Estimates from a network trained on simulations for real and hypothetical materials (not calculations)

Sb3 Ti2 Zn3 (Pmmm) was studied in ML-r2SCAN, where its plasma energy ħω_p equals 3.80 eV. BaSrCaCu6 (P6/mmm) was studied in ML-r2SCAN, where its plasma energy ħω_p equals 4.49 eV. Co2Au4ZnSn intermetallic (R-3m) was studied in ML-r2SCAN, where its plasma energy ħω_p equals 4.81 eV. Within ML-r2SCAN+U, CuNiCoO4 (Imma) is found to have a plasma energy ħω_p of 1.45 eV. BaCoIn6 (P4/mmm) was studied in ML-r2SCAN, where its plasma energy ħω_p equals 3.80 eV. SiBMo4Pt (Pmmm) was studied in ML-r2SCAN, where its plasma energy ħω_p equals 3.73 eV. Within ML-r2SCAN, from the Fermi surface, NdPdSb2 (neodymium palladium antimonide) (P4/nmm) is found to have an average plasma frequency of 4.05 eV. Within ML-r2SCAN, VNi (Cmmm) is found to have a plasma energy ħω_p of 4.51 eV. Sr4PdIn intermetallic (C2/c) was studied in ML-r2SCAN, where its plasma energy ħω_p equals 2.09 eV. Within ML-r2SCAN, SrLa3Ti8 (R3m) is found to have a plasma energy ħω_p of 2.11 eV. Mo1 Nb4 Sc3 Ti1 Zr1 (C2/m) was studied in ML-r2SCAN, where its plasma energy ħω_p equals 2.95 eV. Y4IrSe3 (yttrium iridium selenide) (Cmmm) was studied in ML-r2SCAN, where its plasma energy ħω_p equals 2.60 eV. Cu5 In2 Pd5 Sb5 Sr3 (P1) was studied in ML-r2SCAN, where its plasma energy ħω_p equals 3.63 eV. Within ML-r2SCAN, C33 Ca6 F8 La1 (P3m1) is found to have a plasma energy ħω_p of 3.63 eV. HfTaMn4Si3 (hafnium tantalum manganese silicide) (P-3m1) was studied in ML-r2SCAN, where its plasma energy ħω_p equals 2.05 eV. YNbIr4 (C2/m) was studied in ML-r2SCAN, where its plasma energy ħω_p equals 4.08 eV. Within ML-r2SCAN, NbV6Sn6 (P6/mmm) is found to have a plasma energy ħω_p of 2.20 eV. Mg4Sn intermetallic (Imma) was studied in ML-r2SCAN, where its plasma energy ħω_p equals 5.84 eV. Within ML-r2SCAN, BaIrIn4 intermetallic (P-4m2) is found to have a plasma energy ħω_p of 3.98 eV. Au2 B3 C3 Mo21 (P-1) was studied in ML-r2SCAN, where its plasma energy ħω_p equals 2.89 eV. Within ML-r2SCAN+rVV10, CoPtBi4 intermetallic (P2/m) is found to have a plasma energy ħω_p of 4.10 eV. Within ML-r2SCAN, GaPt3 intermetallic (P2/c) is found to have a plasma energy ħω_p of 3.85 eV. SrMg2PdGa (I4mm) was studied in ML-r2SCAN, where its plasma energy ħω_p equals 5.36 eV. Within ML-r2SCAN, RbMgRh2 intermetallic (P-3) is found to have a plasma energy ħω_p of 3.38 eV. Zn3Sn2Ru4Rh3 (I4mm) was studied in ML-r2SCAN, where its plasma energy ħω_p equals 4.66 eV. Within ML-r2SCAN, Ta2Nb4Ga3N3 (tantalum niobium gallium nitride) (C2/c) is found to have a plasma energy ħω_p of 3.72 eV. Within ML-r2SCAN, Er8Mg2Mn3Ga21 (P-42m) is found to have a plasma energy ħω_p of 2.68 eV. Within ML-r2SCAN, As1 Ga2 In3 (P-3m1) is found to have a plasma energy ħω_p of 6.54 eV. Sr8Cu3Bi12Pd (Fmmm) was studied in ML-r2SCAN+rVV10, where its plasma energy ħω_p equals 3.33 eV. Within ML-r2SCAN, BaSc2In5Pd intermetallic (P2_12_12_1) is found to have a plasma energy ħω_p of 2.39 eV. Within ML-r2SCAN, Mo3TaTi2 intermetallic (P4/mmm) is found to have a plasma energy ħω_p of 6.43 eV. Y6Rh5Ir (Immm) was studied in ML-r2SCAN, where its plasma energy ħω_p equals 4.22 eV.